Within ML-r²SCAN+rVV10, Y4N3Br [P3m1, No. 156] is found to have a plasma energy of 2.65 eV.
Within ML-r²SCAN+rVV10, AgScO2(01-12) deposited on c-BN(110) (remark: this method failed a lab check) is found to have a work of separation of 1.18 J/m2.
Within ML-r²SCAN, a neutral Cd vacancy defect in CdTiO3 (cadmium titanate) [R-3, No. 148] (in the cadmium-rich limit) is found to have an E_form of 5.53 eV.
glassy Si24.3Al8.2B3.2O61N3.2 was studied in ML-r²SCAN+rVV10 (remark: a learned potential made the glass), where its density equals 2.33 g/cm3.
the ZrN(100)/ML GaS junction was studied in ML-r²SCAN+rVV10, where its unrelaxed interfacial cleavage energy equals 1.45 J/m2.
Within ML-HSE06, a Li vacancy defect in LiBeGaAs2 [P-4m2, No. 115] (remark: further charges may be stable) is found to have a charge-state transition level (0/-) referenced to the VBM of 0.00 eV.
Within ML-r²SCAN, CrIr4Ga [C2/m, No. 12] is found to have a ΔEf of -0.22 eV per atom.
Ga16Fe7Co22Rh3 [P3m1, No. 156] was studied in ML-r²SCAN, where its ΔEf equals -0.24 eV per atom.
Within ML-r²SCAN, BaAgSF [P4/nmm, No. 129] is found to have an estimated E_gap of 1.91 eV.
NiPdAg [P4/nmm, No. 129] was studied in ML-r²SCAN, where its ΔEf equals 0.01 eV per atom.
Within ML-r²SCAN+rVV10, Ga(010) on top of LiNbO3(11−20) (remark: this method failed a lab check) is found to have a work of separation of 0.76 J/m2.
Within ML-r²SCAN, crystalline Nb3Ti on amorphous Al2O3 with 2 O/nm² between them (remark: a learned potential made the glass; this method failed a lab check) is found to have a WF_eff of 3.87 eV.
GaAs(110) covered by cubic CsPbBr3(100) was studied in ML-r²SCAN+rVV10 with HSE06 band edges, where its band offset VBM(CsPbBr3) − VBM(GaAs) equals -0.26 eV.
Within ML-r²SCAN, K3NaTc2O8 [C2/m, No. 12] is found to have a hole effective mass of 9.1 m₀.
LiCu3Al4Te8 [P1, No. 1] was studied in ML-HSEsol, where its static relative permittivity equals 8.9.
Within ML-r²SCAN, the (111) surface of Nb12Al3Zn3Ag3Au2 [Amm2] is found to have an E_surf of 1.99 J/m2.